A fitted model's guesses for known or invented materials (not first-principles results).

Q: What does ML-r2SCAN with hybrid band edges give for the amorphous Hf0.9Y0.1O1.95/InAlAs2 heterojunction (remark: a learned potential made the glass; this method failed a lab check)?
A: The electron barrier is 1.86 eV.

Task: estimate the ML-r2SCAN with hybrid band edges result for the amorphous Zr0.8Ba0.2O1.8/InSb heterojunction (remark: a learned potential made the glass; this method failed a lab check).
Answer: electron barrier 2.98 eV

Task: estimate the ML-r2SCAN with hybrid band edges result for amorphous Sc0.7N0.3O1.8 on Si (remark: a learned potential made the glass; this method failed a lab check).
Answer: electron barrier 1.06 eV

Q: What does ML-r2SCAN with hybrid band edges give for the amorphous PCeO3/GaN heterojunction (remark: a learned potential made the glass; this method failed a lab check)?
A: The electron barrier is 2.53 eV.